compound; symmetry; system; method; remark; transition level above valence band (0/-1) [eV]
Ga2CaS4; Fddd; Mg substitutional on Ga; ML-r²SCAN with HSE06 band edges; further charges may be stable; 0.67
SnAlAsO4; P4_2/m; As on the Al site; ML-HSE; further charges may be stable; 2.41
Zn8MgP2Se6; Imm2; P monovacancy; ML-r²SCAN+rVV10 with HSE06 band edges; further charges may be stable; 1.59
LiAsTe2; R-3; Si substitutional on As; ML-r²SCAN with HSE06 band edges; further charges may be stable; 0.50
ordered In0.5Ga0.5N; I-42d; C substitutional on N; ML-r²SCAN with HSE06 band edges; further charges may be stable; 0.91
ordered Ga0.25Al0.75N; Pm; N on the Ga site; ML-HSE; further charges may be stable; 2.62
LiYMo3O8; P3m1; Li vacancy; ML-r²SCAN with HSE06 band edges; further charges may be stable; 0.81
Nb2ZrZnO8; P2; vanadium substitutional on Zr; ML-r²SCAN with HSE06 band edges; further charges may be stable; 2.90
LiPrO2; P21/c; N on O's site; ML-HSE; "further charges may be stable; 4f levels left out"; 1.97
Mg6Se5S; C2/m; Co substitutional on Mg; ML-r²SCAN with HSE06 band edges; further charges may be stable; 2.25
Ca2V2O7; P21/c; Li on Ca's site; ML-r²SCAN with HSE06 band edges; further charges may be stable; 1.23
Sn2Ca5P6; Pbam; P monovacancy; ML-DD-RSH-CAM; further charges may be stable; 1.10
CoGaInAl5O12; Cc; C substitutional on O; ML-r²SCAN with HSE06 band edges; further charges may be stable; 2.75
SrF2; P4_2/mnm; S substitutional on F; ML-HSE; further charges may be stable; 4.91
HgCuAgSiS4; I-4; N substitutional on S; ML-r²SCAN with HSE06 band edges; further charges may be stable; 0.55
ordered In0.75Ga0.25P; P-43m; Mg substitutional on Ga; ML-r²SCAN with HSE06 band edges; further charges may be stable; 0.05
C5H8N10; P2_1; interstitial N; ML-HSE; further charges may be stable; 2.85
Sr3C3Te; P-6m2; B substitutional on C; ML-r²SCAN with HSE06 band edges; further charges may be stable; 0.45
CrSc2Y3O9; Fd-3m; Y monovacancy; ML-r²SCAN with HSE06 band edges; further charges may be stable; 0.91
MgCu2SiO3S; Cm; Cu monovacancy; ML-HSE; further charges may be stable; 0.37
AlSb; F-43m; Mg on Al's site; ML-DD-RSH-CAM; further charges may be stable; 0.04
AlPO4; Pna2_1; N substitutional on O; ML-HSE; further charges may be stable; 3.58
orthorhombic InLiSe2; -; N substitutional on Se; ML-HSE; further charges may be stable; 0.85
Cd2HgTe2Se; Cmc2_1; Sb substitutional on Te; ML-DD-RSH-CAM; further charges may be stable; 0.50
UP2S6; P42/m; N on S's site; ML-r²SCAN with HSE06 band edges; further charges may be stable; 1.01
Mg3AgP2S2; P-4m2; Ag on the Mg site; ML-HSE; further charges may be stable; 0.35
CrMg3Se4; P-43m; Se on the Cr site; ML-HSE; further charges may be stable; 1.17
Sr6Y2Al4O15; C2; Mg on Y's site; ML-r²SCAN with HSE06 band edges; further charges may be stable; 1.35
AuAsO4; C2/c; C substitutional on O; ML-r²SCAN with HSE06 band edges; further charges may be stable; 2.91
Al4Be3O9; C222_1; Be monovacancy; ML-HSE; further charges may be stable; 1.53
Cu3AgO2; R-3m; N substitutional on O; ML-HSE; further charges may be stable; 0.66
InAl4Sb5; Imm2; Zr on In's site; ML-HSE; further charges may be stable; 1.32